A machine-learned model estimated all of the following values to approximate the stated functional; they are not calculations or measurements. Some random noise has been added.

Density functional theory with estimated HSE06 hybrid DFT puts the complex binding energy for neutral defects (positive if bound) for Liᵢ–Zrᵢ in zinc-blende Si₀.₅Ge₀.₅ (F4̄3m, an ordered alloy) at about 0.9 eV.
Question: For a single Ta interstitial attached to a cluster of one Be substituted next to a vacancy in diamond cubic Si (Fd-3m) (remark: all defects neutral), what is the stepwise interstitial binding energy in estimated HSE06 hybrid DFT? Answer: 3.61 eV.
According to estimated r2SCAN meta-GGA, the interface segregation energy (referenced to the dopant inside the semiconductor, negative if the best interface site attracts it) for an interstitial Sc atom in the interfacial region of Ir₂Si/SiGe(110) (remark: an idealized interface) equals -2.5 eV.
The estimated HSE06 hybrid DFT number for the pairing energy (isolated defects minus complex) for neutral pair from neutral constituents of a complex of platinum substituting for titanium and manganese in an interstitial position in rutile TiO₂ (P4₂/mnm, no. 136) is 2.7 eV.
